Rough figures, taken from calculations and perturbed at random.

Question: For NiZn on top of AlN(0001) (remark: this method failed its lab check), what is the p-SBH in approximate r2SCAN with HSE06 band edges? Answer: about 3.93 eV.
Evaluating the VBO (RbDyO₂ relative to Ca₃AsN) for RbDyO₂(0001) grown on Ca₃AsN(110) (remark: 4f levels left out) with approximate r2SCAN+rVV10 with HSE06 band edges gives 0.03 eV.
Approximate r2SCAN+rVV10 with HSE06 band edges predicts the CBO (ZrO₂ relative to SnSb₂Te₄) for cubic ZrO₂(111) grown on SnSb₂Te₄(0001) to be about 2.7 eV.
The approximate HSE06+SOC number for the VBO (In₀.₃₁₂₅Al₀.₆₈₇₅As₀.₁₂₅Sb₀.₈₇₅ relative to AlAs₀.₄₃₇₅Sb₀.₅₆₂₅) of the In₀.₃₁₂₅Al₀.₆₈₇₅As₀.₁₂₅Sb₀.₈₇₅/AlAsSb (Sb content 56.25%) interface on a (001) InAs substrate is 0.37 eV.
If approximate r2SCAN is used for a Hᵢ-N(O) pair in quartz (SiO₂) (P3₂21, No. 154), the resulting (+1/0) thermodynamic transition level above the valence band edge is 0.77 eV.
Evaluating the partitioning energy (bulk Si₀.₇₅Ge₀.₂₅ minus bulk Si) for S in place of Ge or Si at the interface of Si0.75Ge0.25 on Si(110) (1.19×10¹⁴ per cm²) (remark: the alloy is an ordered stand-in) with approximate HSE06 gives about 0.0 eV.
At the approximate r2SCAN+rVV10 with HSE06 band edges level, the n-SBH for the NbSe₂–single-layer ZrS₃ interface (remark: this method failed a lab check: a barrier's change between two contacts, against spectra) is about 0.9 eV.
For a system consisting of the BiAl₀.₅Lu₀.₅O₃/KTa₀.₅Nb₀.₅O₃ interface on a (001) SrTiO₃ substrate (remark: this method failed a lab check: barrier for electrons), the approximate dielectric-dependent hybrid+SOC CBO (KTa₀.₅Nb₀.₅O₃ relative to BiAl₀.₅Lu₀.₅O₃) is about -0.62 eV.
The approximate HSE06 data give the energy to transfer the dopant from the GaAs interior to the interface for the Bi-on-As substitutional defect at the interface of AlAs on (001)-oriented GaAs (areal density 1.56 × 10¹⁴ cm⁻²) as 0.01 eV.
For wide sample 1 of the contact of amorphous Ti₀.₅₀Si₀.₅₀ on silicon with Si replaced by As at plane 5, site 1 (4 Si neighbours), approximate r2SCAN (VASP, unrelaxed) gives the energy of segregation from the bulk as 0.05 eV.
For reference, the approximate r2SCAN (VASP, relaxed, k points: 4) energy of segregation from the bulk for Ga_Si at the a-Ti₀.₅₀(Si,Ge)0.50/Si₀.₅Ge₀.₅ contact (sample 17, plane 4, site 1, neighbours: 2 Ge, 2 Si) is about -0.4 eV.
Using approximate r2SCAN+rVV10 with HSE06 band edges, we find that the CBO (MgPSe₃ relative to SnS) for MgPSe3 on SnS is about -0.31 eV.
For Se for Si in plane 4 (site 2, with 3 Ge and 1 Si as neighbours) at a contact of amorphous Ti0.33(Si,Ge)0.67 on Si0.5Ge0.5, sample 4, approximate HSE06+SOC gives the change in electron Schottky barrier height as -0.5 eV.
For reference, the approximate r2SCAN migration energy along [0 0 1] for migration of the vanadium interstitial in polar orthorhombic HfO₂ (q = +2, unpaired electrons: 3) (remark: r2SCAN's barrier changed by +0.32 eV from the smaller supercell to the larger, so it may not be converged in the cell's size) is about 2.87 eV.
Approximate PBE0 | a V(O)-V(O) pair in sinoite (Si₂N₂O) (remark: v_O–v_O(+4) may not be converged) | (+4/+2) thermodynamic transition level above the valence band edge | 0.71 eV
For a system consisting of migration of the zinc interstitial in θ-Al₂O₃ (q = 0), the approximate HSE06 migration energy along [0 1 0] is 0.11 eV.
